Machine-learning estimates, not calculations

[ML-predicted HSE06] polar orthorhombic HfO2 [Pca21], nearest-neighbor W_Hf–W_Hf pair: pairing energy for (W_Hf–W_Hf)′′′′ formed from W_Hf′′′ + W_Hf′ (energy cost of separating the pair) = 0.34 eV